Estimated by a model fitted to DFT

{"compound": "germanium (Ge)", "system": "diffusion of interstitial P, q = 0", "method": "ML-HSE06", "migration barrier [eV]": 0.46}
{"compound": "monoclinic gallium oxide (Ga2O3)", "space_group": "#12", "system": "diffusion of interstitial W, β-phase, q = +2", "method": "ML-predicted HSE06", "migration barrier [eV]": 1.44}
{"compound": "HfO2", "space_group": "Pca21", "system": "C migration by the vacancy mechanism, polar orthorhombic, on O's site, paired with a vacancy of O, charge +2", "method": "estimated r2SCAN", "migration barrier [eV]": 1.62}
{"compound": "TiO2", "space_group": "I41/amd", "system": "Br migration by the interstitial mechanism, anatase, charge +3", "method": "ML-predicted r2SCAN", "migration barrier [eV]": 1.36}